{"formula": "Al7Zn3O13Cl", "sg": "F-43c, no. 219", "xc": "ML-r2SCAN", "hole effective mass mp* [m0]": 4.9}
{"formula": "monolayer GaSe on MoSi2(110)", "xc": "ML-r2SCAN+rVV10 with HSE06 band edges", "remark": "this method failed a lab check", "Schottky barrier height for electrons [eV]": 0.62}